Surrogate-model predictions for materials that may not exist:

1. ScGa₃Nb₁₂O₃₆ [Cm, monoclinic]: ML-DFT-r2SCAN conduction-band effective mass 1.58 m_e